These calculated values have been blurred a little, so none is exact

Compound & System & Functional & Result \\
\hline
α-Al2O3 & Si on Al's site next to interstitial O & approximate HSE06 & binding energy, neutral complex from neutral partners 2.89 eV \\
monoclinic ZrO2 & first-neighbour pair formed by a vacancy on the O sublattice and a vacancy on the O sublattice & approximate HSE06 & fixed-charge binding energy for v_O(+2) + v_O(+2) → v_O–v_O(+4) -1.47 eV \\